Surrogate-model predictions

- baddeleyite-type HfO2, La_Hf-Se_O complex: ML-predicted HSE06 binding energy of the +1 complex 1.01 eV